Machine-learning estimates, not calculations

| Formula | Space group | Case | Method | Result |
|---|---|---|---|---|
| polar orthorhombic HfO2 | Pca21 | nearest-neighbour configuration of an interstitial C atom and the S-on-O substitution | estimated HSE06 | association energy for S_O(+2) + C_i(+4) → S_O–C_i(+6) -0.86 eV |
| θ-Al2O3 | - | W on interstitial sites, q = +1 | estimated r2SCAN | migration barrier 0.77 eV |
| zinc-blende GaP | - | one Ni atom in an interstitial position with the Cl_i defect as its nearest neighbour | ML-HSE06 | charge-conserving binding energy for Cl_i(0) + Ni_i(0) → Cl_i–Ni_i(0) 0.47 eV |
| CaF2 | Fm-3m | first-neighbour pair formed by one Br atom in place of a host F atom and a single Se atom replacing F | ML-estimated HSE06 | complex binding energy, Br_F(0) + Se_F(0) → Br_F–Se_F(0) 1.06 eV |